1. orthorhombic GdSc₇V₇AsO₃₂ (Imma): ML-r2SCAN shifted to the HSE06 gap long-wavelength refractive index 2.17